Compound; Symmetry; Case; Method; Remark; Result
melt-quenched amorphous Nb0.33La0.25Ga0.22Hf0.2O1.93; -; -; ML-r2SCAN+rVV10; a learned potential made the glass; E_form -3.14 eV per atom
SiS2; P21/c; Te on Si's site; ML-r2SCAN+rVV10 with HSE06 band edges; further charges may be stable; donor level (+/0) above E_v 1.15 eV
film of Mo(110) on LaScO3(001) (orthorhombic perovskite structure); -; -; ML-r2SCAN+rVV10 with HSE06 band edges; -; electron Schottky barrier 1.69 eV
amorphous Te61Fe39 oxynitride with 43% N; -; -; ML-r2SCAN+rVV10; a learned potential made the glass; mass density 5.17 g/cm^3
amorphous Ge40Hf60; -; -; ML-r2SCAN+rVV10; a learned potential made the glass; elastic modulus (E) 126 GPa
amorphous Si59H30O11 at 2.207 g/cm³; -; -; ML-r2SCAN+rVV10; a learned potential made the glass; elastic modulus (E) 81 GPa
CaxPb1−xHfO3 (x = 0.5)/KTaO3 heterojunction on Ba0.5Sr0.5Zr0.25Ti0.75O3(001); -; -; an ML model of a dielectric-dependent hybrid + SOC; this method failed a lab check; conduction band discontinuity ΔE_c (positive if higher in KTaO3) -1.72 eV
4H-SiC with a Si0.6Ho0.4O1.8 overlayer; -; -; ML-r2SCAN with hybrid band edges; "a learned potential made the glass; this method failed a lab check; 4f levels left out"; conduction band discontinuity ΔE_c (positive if higher in Si0.6Ho0.4O1.8) 1.83 eV
melt-quenched amorphous Si0.6Ta0.31Sr0.09OxNy (N/(N+O) = 0.17); -; -; an ML model of a learned potential; -; mass density 4.27 g/cm^3
Mg4InNi2Sn3; P2/m; -; ML-r2SCAN; -; estimated bandgap energy 0.00 eV
Be2SeS; R3m; Se interstitial, in the growth that favours it most; ML-r2SCAN with HSE06 band edges; further charges may be stable; defect formation energy E^f for a mid-gap Fermi level 4.33 eV
monolayer MoSSe (S side down) on CoSi2(111); -; -; ML-r2SCAN+rVV10 with HSE06 band edges; this method failed a lab check; electron Schottky barrier 0.77 eV
Sr2Sc8ZrSi5O26; P1; (110) surface; ML-r2SCAN; -; E_surf 1.12 J/m2
CoNi8Ge2P3; C2/m; -; ML-r2SCAN; -; formation energy per atom -0.36 eV per atom
beryllium sulfide; Cm; neutral vacant S site, S-rich; ML-r2SCAN; -; formation energy E_f 5.17 eV
Cd4Te3Se; Pmm2; -; ML-r2SCAN+rVV10; -; average lattice thermal conductivity κ_L at 300 K without isotope scattering (Boltzmann transport equation, r2SCAN) 3.7 W/m·K